trigonal Co1 Gd1 in P3̄m1, #164 was studied in ML-r²SCAN, where its interband contribution to ε_2 at 1.25 eV equals 23.9.

Within ML-r²SCAN, orthorhombic Au1 Ba1 Sc1 Si3 in Fmmm, #69 is found to have an interband contribution to ε_2 at 1.25 eV of 15.3.

Within ML-r²SCAN, tetragonal Mg2 Pd1 Zr1 in P4/mmm, #123 is found to have an interband contribution to ε_2 at 1.25 eV of 30.2.

Sr2CaPd in Pnma was studied in ML-r²SCAN, where its interband contribution to ε_2 at 1.25 eV equals 20.4.